Within ML-r2SCAN meta-GGA, tetragonal Mn1 N8 Nb10 Te2 (space group I4/m) is found to have a Debye temperature of 457 K.